Machine-learning estimates, not calculations

Within ML-DFT-HSE06, the Be_i–Co_i complex in ZrSiO4 in I4_1/amd, #141 is found to have a binding energy (neutral defects, positive = bound) of 0.66 eV. Interstitial Be next to interstitial Cu in rutile GeO2 in P42/mnm was studied in surrogate DFT-HSE06, where its binding energy ((Be_i-Cu_i)⁺³ formed from Be_i⁺² + Cu_i⁺¹, positive = bound) equals -0.31 eV. Within ML-DFT-HSE06, Be on Zr's site next to Ga on Zr's site in HfZrO4 in Pc (an ordered alloy) (remark: shallow levels aren't counted) is found to have a (-3/-1) transition level below the conduction band of 3.83 eV. Within surrogate DFT-HSE06, Co_i migration in zinc-blende GaP (1+ charge state) is found to have a migration barrier of 0.75 eV. Within ML-predicted DFT-r2SCAN, Te migration by the interstitial mechanism in GaN in P63mc (wurtzite, charge +2) is found to have a migration barrier of 1.27 eV. Within ML-predicted DFT-HSE06, the Li_Si–Be_i complex in alpha-quartz SiO2 is found to have a binding energy ((Li_Si-Be_i)⁺² formed from Li_Si⁰ + Be_i⁺², positive = bound) of 2.4 eV. The S_As–Cl_i complex in zinc-blende GaAs in F-43m, #216 was studied in surrogate DFT-HSE06, where its binding energy ((S_As-Cl_i)⁺² formed from S_As⁺¹ + Cl_i⁺¹, positive = bound) equals 0 eV. Ge on B's site next to interstitial H in h-BN in P63/mmc was studied in ML-estimated DFT-HSE06, where its binding energy (EF = Ev + Eg/2, positive = bound) equals 2.37 eV. Within surrogate DFT-HSE06, the As_Si–F_Si complex in 4H-SiC (remark: shallow levels aren't counted) is found to have a (-2/-1) double acceptor level below the conduction band of 0.36 eV. The Re_W–Fe_i complex in 2H-WS2 in P6_3/mmc, #194 was studied in ML-predicted DFT-HSE06, where its binding energy (p-type limit, EF = Ev, positive = bound) equals -0.73 eV. Within surrogate DFT-HSE06, the V_O–Co_i complex in ferroelectric orthorhombic HfO2 is found to have a binding energy (n-type limit, EF = Ec, positive = bound) of 0.96 eV. Within ML-estimated DFT-HSE06, Zr on Al's site next to interstitial Cu in α-Al2O3 in R-3c is found to have a binding energy (neutral defects, positive = bound) of 2.14 eV.